Surrogate-model predictions

Crystal, Method, Remark, Work of interfacial separation [J/m2]
P4/nmm PbClF (001)/R3m BaTiO3 (11-20), surrogate r2SCAN+rVV10, -, 0.5
R-3 MgPSe3 (0001)/Fm-3m KCl (110), surrogate r2SCAN+rVV10, -, 0.2
Fd-3m ZrMo2 (111)/P-3m1 Ge2As2Te5 (0001), surrogate r2SCAN+rVV10, this method failed a lab check: work of separation, 2.8
Pm-3m Ca3SnO (100)/P4_2/mnm ZnSb2O6 (100), surrogate r2SCAN+rVV10, -, 2.1
P-3m1 PtTe2 (0001)/Fm-3m LuN (100), surrogate r2SCAN+rVV10, this method failed a lab check: work of separation, 0.8
P4/mcc NbTe4 (100)/Cmcm SrSn (001), surrogate r2SCAN+rVV10, -, 1.1
Fm-3m KH (100)/P4/nmm SnO (001), surrogate r2SCAN+rVV10, -, 0.2
R-3m LiRhO2 (0001)/C2/m Sc2Si2O7 (110), surrogate r2SCAN+rVV10, -, 0.9